Note: every value here is a machine-learned estimate of the named method's result; none was calculated or measured. Some random noise has been added.

In the case of a substitutional Mn impurity at the La site next to a substitutional As impurity at the O site (MnLa–AsO) in hexagonal lanthanum sesquioxide, the E_bind (neutral defects, positive means attraction) from ML-predicted HSE is 1.26 eV.
For the H-B pair (H_i–B_i) in tetragonal tin(II) oxide, ML-predicted HSE gives the pair binding energy (positive = bound) for neutral pair from neutral constituents as 1.7 eV.
The binding energy of the complex (energy cost of separating the pair) for neutral pair from neutral constituents for the selenium–scandium complex (Se_O–Scᵢ) in alpha-aluminium oxide, according to ML-predicted HSE, is 0.05 eV.
Turning to a defect pair of substitutional Sb and a S interstitial defect in cubic diamond (C), the ML-predicted HSE association energy (neutral defects, energy released on pairing) amounts to about 4.47 eV.
ML-predicted HSE | the (Br$_{\mathrm{O}}$ + Mo$_{\mathrm{i}}$) complex in hexagonal La$_2$O$_3$ (P-3m1) | binding energy of the complex for neutral pair from neutral constituents (energy cost of separating the pair) | about 0.08 eV
In this work, the binding energy Eb for neutral defects (energy cost of separating the pair) for N on As's site next to interstitial Ti in cubic BAs (F-43m) at the ML-predicted HSE level is 2.5 eV.
Result for the Ru-Cr pair (Ru_Ga–Crᵢ) in GaP (gallium monophosphide), ML-predicted HSE level, binding energy of the complex (> 0 is attractive) for neutral pair from neutral constituents: 1.77 eV.
The complex binding energy for neutral defects (energy cost of separating the pair) obtained with ML-predicted HSE for Mo_i-Co_i in tetragonal SnO is 1.06 eV.
For a system consisting of an interstitial Nb atom neighboring a Ba substitutional on Mg in rock-salt MgO, the ML-predicted HSE binding energy for neutral pair from neutral constituents (positive if bound) is 1.9 eV.
ML-predicted HSE predicts the pairing energy for neutral pair from neutral constituents (positive = bound) for the silver-sulfur pair (Ag(Ga)–S(N)) in GaN to be 3.4 eV.
Next is Ca on Mo's site next to interstitial Zn in 2H-MoS2 (P63/mmc), where ML-predicted HSE puts the E_b (energy released on pairing) for neutral pair from neutral constituents at 2.3 eV.
This section concerns B on Al's site next to interstitial Al in α-Al2O3 (R-3c), whose association energy for neutral defects (isolated defects minus complex) in ML-predicted HSE is 3.11 eV.
For the complex formed by substitutional Sb on the O site and a B interstitial (Sb_O–B_i) in cubic indium sesquioxide, ML-predicted HSE gives the binding energy (positive if they attract) (between neutral defects) as 0.8 eV.
Property: pairing energy for neutral pair from neutral constituents (positive = bound); system: S on O's site next to interstitial O in HfZrO4 (Pc, an ordered alloy); ML-predicted HSE value: 0.7 eV.
